Surrogate-model predictions

α-V3S(110) on top of SiC(100) [F-43m] / ML-estimated r2SCAN+rVV10 (remark: this method failed a lab check: work of separation) / interface separation energy: 4.84 J/m²
cubic RuAl(111) on top of hexagonal BN(0001) / ML-estimated r2SCAN+rVV10 (remark: this method failed a lab check: work of separation) / interface separation energy: 0.86 J/m²
Pm-3m NbRh3(100) on Fm-3m RbF(100) / ML-estimated r2SCAN+rVV10 (remark: this method failed a lab check: work of separation) / interface separation energy: 0.95 J/m²
P-6m2 ZrTe(10-10) on P4/mmm TaRu(111) / ML-estimated r2SCAN+rVV10 / interface separation energy: 2.09 J/m²
cubic LaRh2(111) on top of orthorhombic BaPdS2(110) / ML-estimated r2SCAN+rVV10 (remark: this method failed a lab check: work of separation) / interface separation energy: 1.66 J/m²
rhombohedral NiTiO3(10-11) on top of SiO2(001) [I-42d] / ML-estimated r2SCAN+rVV10 / interface separation energy: 2.67 J/m²
orthorhombic NiGe(001) on top of tetragonal SrGa4(103) / ML-estimated r2SCAN+rVV10 / interface separation energy: 1.76 J/m²
Ca(111) on HfSiO4(101) (zircon structure) / ML-estimated r2SCAN+rVV10 (remark: this method failed a lab check: a work of adhesion's change between two substrates) / work of interfacial separation per unit area: 1.62 J/m²
cubic CoSi2(111) on top of rhombohedral RbLaSe2(0001) / ML-estimated r2SCAN+rVV10 (remark: this method failed a lab check: work of separation) / interface separation energy: 0.41 J/m²
cubic Cu3NbS4(110) on top of cubic LaAlO3(110) / ML-estimated r2SCAN+rVV10 / interface separation energy: 1.14 J/m²
cubic V3Sb(100) on top of cubic VH2(111) / ML-estimated r2SCAN+rVV10 / interface separation energy: 2.91 J/m²
tetragonal ZrSiSe(001) on top of cubic In2O3(100) / ML-estimated r2SCAN+rVV10 (remark: this method failed a lab check: work of separation) / interface separation energy: 0.99 J/m²